Calculated results with some random noise added

crystal; system; functional; result
α-gallium mononitride; Al-Fe pair (Al_Ga–Fe_Ga); approximate HSE06; (0/-) CTL below the CBM 0.45 eV
rock-salt magnesium monoxide; F-vacancy pair (F_O–V_Mg); approximate HSE06; pairing energy for (F_O-V_Mg)⁰ from F_O⁺ + V_Mg⁻ (positive means attraction) 1.15 eV